This document contains no calculations or measurements, only machine-learned estimates of what each named method would give. Some random noise has been added.

[estimated HSE06] The sequential binding energy (energy with which the preformed neutral cluster holds one further neutral interstitial) for the Li_i defect trapped by the C4V complex in diamond-cubic Ge (Fd-3m) is 3.1 eV.
We consider Sb on Si's site next to Sr on Ge's site in zinc-blende SiGe (F-43m, an ordered alloy), for which the estimated HSE06 binding energy of the complex for neutral defects (positive means attraction) is about 1.9 eV.
Estimated HSE06 predicts the association energy for neutral pair from neutral constituents (positive if bound) for the complex formed by a substitutional niobium atom and a substitutional hafnium atom in α-Ge to be 2.0 eV.
The complex binding energy (neutral pair from neutral constituents, energy released on pairing) for the (Ca_Ge–Al_Si) defect complex in zincblende Si0.5Ge0.5 (F-43m, alloy in an ordered configuration), according to estimated HSE06, is 1.13 eV.
This section concerns the nitrogen-fluorine pair (N_i–F_Ge) in zinc-blende Si0.5Ge0.5 (an ordered alloy), whose binding energy of the complex for neutral pair from neutral constituents (energy cost of separating the pair) in estimated HSE06 is about 3.4 eV.
As for an extra N atom between lattice sites added to a vacancy whose nearest neighbours include two C in silicon (remark: all defects neutral), the interstitial-to-cluster binding energy with estimated HSE06 comes out at about 3.0 eV.
Using estimated HSE06, we find that the binding energy for neutral pair from neutral constituents (positive means attraction) for a pair made of hafnium on the germanium site and hydrogen on the germanium site in zinc blende SiGe (F-43m, ordered alloy structure) is 1.86 eV.
Density functional theory with estimated HSE06 puts the binding energy (positive if they attract) (between neutral defects) for the Na_Ge–Hf_i complex in diamond-cubic germanium at 2.93 eV.
The estimated HSE06 value of the E<sub>b</sub> for neutral pair from neutral constituents (> 0 is attractive) for a Na<sub>Ge</sub>-Ti<sub>Ge</sub> pair in germanium is 1.9 eV.
For a vacant site bordered by three Be in substitutional positions in silicon with Cu at an interstitial site attached, the capture energy (drop in energy on adding one neutral interstitial to the neutral cluster) expected from estimated HSE06 is about 2.5 eV.
Applied to Zr_Ge-N_i in zinc-blende Si0.5Ge0.5 (an ordered alloy), estimated HSE06 gives the E_bind for neutral pair from neutral constituents (> 0 is attractive) as 2.5 eV.
Estimated HSE06 predicts the binding energy (positive if they attract) (between neutral defects) for N on Si's site next to interstitial Fe in diamond cubic Si (Fd-3m) to be 1.5 eV.
If estimated HSE06 is used for interstitial Co next to interstitial Cr in zinc-blende SiGe (F-43m, an ordered alloy), the resulting complex binding energy for neutral pair from neutral constituents (positive if bound) is 0.72 eV.
For a system consisting of an interstitial Ru atom held at a vacancy with two Mg on neighbouring lattice sites in α-Ge, the estimated HSE06 interstitial trapping energy (energy before capture minus energy after, neutral charge states throughout) is 2.2 eV.
In this work, the pairing energy (positive = bound) for neutral defects for a S–Fe defect pair (Sᵢ–Feᵢ) in diamond-cubic germanium at the estimated HSE06 level is about 1.30 eV.
